Rough figures, taken from calculations and perturbed at random.

The approximate r2SCAN number for the Gibbs energy of GB segregation of a solid solution of magnesium in aluminum at a temperature of 850 K is about -0.2 eV.
For N on O's site next to a vacancy of O in bixbyite In2O3 (Ia-3), the pairing energy (neutral pair from neutral constituents, energy released on pairing) expected from approximate HSE06 is about 1.89 eV.
Estimated energy of the highest saddle point for an impurity jump for Si migration by the vacancy mechanism in BN (F-43m, zinc-blende, on B's site, paired with a vacancy of B, charge -2) (approximate HSE06): 1.4 eV.
The approximate HSE06 (VASP, unrelaxed, k points: 2) result for the change in electron Schottky barrier height of sample 14 of the contact of amorphous Ti$_{0.50}$Si$_{0.50}$ on silicon with Si replaced by B at plane 3, site 4 (4 Si neighbours) is about 0.3 eV.
The approximate HSE06 value of the pairing energy (($\mathrm{F_{O}}$–$\mathrm{V_{N}}$)′′ formed from $\mathrm{F_{O}}$′ + $\mathrm{V_{N}}$′, energy released on pairing) for a F–vacancy defect pair ($\mathrm{F_{O}}$–$\mathrm{V_{N}}$) in sinoite (disilicon dinitride oxide) (remark: F_O–v_N can rearrange into a lower defect; v_N can rearrange into a lower defect) is -0.25 eV.
Method: approximate r2SCAN; property: (3+/2+) charge transition level above the VBM; structure: a Nb–vacancy defect pair ($\mathrm{Nb_{Zr}}$–$\mathrm{V_{O}}$) in monoclinic zirconium oxide; value: 1.9 eV.
Turning to a Zn–Zr defect pair ($\mathrm{Zn_{Ga}}$–$\mathrm{Zr_{Ga}}$) in β-gallia, the approximate r2SCAN pairing energy (($\mathrm{Zn_{Ga}}$–$\mathrm{Zr_{Ga}}$)$^{•}$ formed from $\mathrm{Zn_{Ga}}^{×}$ + $\mathrm{Zr_{Ga}}^{•}$, energy released on pairing) amounts to about -0.20 eV.
We report the approximate dielectric-dependent hybrid + spin-orbit coupling conduction-band edge of β-Ga$_{2}$O$_{3}$ above that of β-Al$_{1.5}$Ga$_{0.5}$O$_{3}$ for the β-Ga$_{0.5}$Al$_{1.5}$O$_{3}$/β-Ga$_{2}$O$_{3}$ interface on β-Al$_{0.5}$Ga$_{1.5}$O$_{3}$(010) as about -1.57 eV.
